A fitted model's guesses for possibly hypothetical materials:

compound & symmetry & case & functional & remark & result \\
\hline
amorphous Sn$_{0.77}$Mg$_{0.23}$O$_{x}$ & - & - & ML-r2SCAN meta-GGA & a learned potential made the glass & static dielectric constant 14 \\
ScRhPtSn & I-4m2 & - & ML-r2SCAN meta-GGA & - & shear modulus 66 GPa \\
tin diselenide (SnSe$_{2}$) & P$\bar{3}$m1 & nickel-on-tin substitution (NiSn) & ML-r2SCAN+rVV10 with HSE06 band edges & further charges may be stable & transition level above valence band (+1/0) 0.2 eV \\
amorphous silicon niobium oxynitride (Si$_{0.85}$Nb$_{0.15}$O$_{0.713}$N$_{0.908}$) & - & - & ML-r2SCAN+rVV10 & a learned potential made the glass & formation energy -1.8 eV/atom \\
amorphous Te$_{0.78}$Se$_{0.11}$Sb$_{0.07}$As$_{0.04}$ & - & - & ML-HSE06 hybrid DFT & a learned potential made the glass & predicted gap without tail states 1.2 eV \\
Rb$_{3}$Nb$_{2}$S$_{11}$ & P2$_{1}$/c & - & ML-r2SCAN meta-GGA & - & electronic permittivity by r2SCAN 4.5 \\
SrAuSb & F-43m & - & ML-r2SCAN meta-GGA & - & plasma frequency 0.7 eV \\
K2Be8InAs7 & P63mc & - & ML-HSE06 hybrid DFT & - & electronic permittivity 9 \\
Cs$_{2}$Rb$_{2}$BrClO(101) & I4/mmm & from the bulk band edges & ML-r2SCAN+rVV10 & - & ionization potential 2.3 eV \\
CoPt/AlGaAs$_{2}$(001) metal-semiconductor junction & - & - & ML-r2SCAN meta-GGA & - & interface energy 0.5 J/m² \\
WSI(110) & F$\bar{4}$3m & - & ML-r2SCAN meta-GGA & - & surface energy 0.4 J/m² \\
YGaNiGe2 & I-4m2 & - & ML-r2SCAN meta-GGA & - & plasma frequency 3.8 eV \\